Estimated by a model fitted to DFT

When the Co-C pair (Coᵢ–Cᵢ) in sapphire (Al₂O₃) is calculated with ML-HSE06, the binding energy of the complex for p-type limit, E_F = E_v (energy cost of separating the pair) is -3.17 eV. When C on N's site next to Sr on Ga's site in wurtzite GaN (space group P63mc) is calculated with ML-predicted HSE06, the binding energy of the complex for neutral pair from neutral constituents (energy cost of separating the pair) is 0.84 eV. When the K-C pair (Kᵢ–C_{Hf}) in ferroelectric orthorhombic HfO₂ is calculated with estimated HSE06, the binding energy of the complex for Fermi level at the host's own trapped hole's level (energy cost of separating the pair) is 0.75 eV. We ran ML-estimated HSE06 on the K-vacancy pair (Kᵢ–Va_{C}) in 3C-SiC and found that its binding energy of the complex for n-type limit, E_F = E_c (energy cost of separating the pair) is 1.47 eV.